# Neural-network predictions (not simulated directly)

solid solution of phosphorus in cobalt at a temperature of 600 K by ML-r²SCAN -> Gibbs energy of GB segregation -0.9 eV
Au [Fm-3m, No. 225], niobium dissolved at low concentration by ML-r²SCAN -> impurity solution energy relative to its pure element 0.1 eV
melt-quenched amorphous Si–Mg–Y–O (18.6 at.% Si, 16.6 at.% Mg, 4.4 at.% Y and 60.4 at.% O) by ML-HSE06 (remark: a learned potential made the glass) -> estimated bandgap energy with band tails included 5.5 eV
Y2ZnSe4 [Pc, No. 7], (11-3) slab by ML-r2SCAN+rVV10 -> valence band maximum below the vacuum level 5.8 eV
SrBaAuP [F-43m, No. 216] by ML-r²SCAN -> conduction-band effective mass 0.20 mₑ
Ag3As4Nb8 [R-3m] by ML-r2SCAN+rVV10 -> shear modulus of elasticity 55 GPa
Ta3Bi5 [Cccm] by ML-r2SCAN+rVV10 -> K0 47 GPa
FeNi3Rh4 [R3] by ML-r²SCAN -> shear modulus of elasticity 95 GPa